ML estimates for possibly hypothetical materials (not simulated directly):

When KTa0.5Sb0.5O3/CaSnO3 on SmScO3(001) is calculated with an ML model of a dielectric-dependent hybrid+SOC (remark: this method failed a lab check), the hole barrier from the first layer into the second is 0.24 eV. We ran ML-hybrid DFT (HSE06) on V_In in RaIn₂O₄ (P2₁/c) (remark: further charges may be stable) and found that its transition level above valence band (+1/0) is 0.95 eV. We ran ML-DFT (r2SCAN) on the (010) ordered ZnSn₀.₅Si₀.₅N₂ surface (Pc) and found that its adsorption energy of O by r2SCAN is 1.91 eV. We ran an ML model of a dielectric-dependent hybrid+SOC on β-(In₀.₁₂₅Ga₀.₈₇₅)₂O₃/β-(Al₀.₆₂₅Ga₀.₃₇₅)₂O₃, pseudomorphic on β-Al₀.₇₅In₀.₂₅GaO₃(2̄01) (remark: this method failed a lab check) and found that its hole barrier from the first layer into the second is 0.41 eV.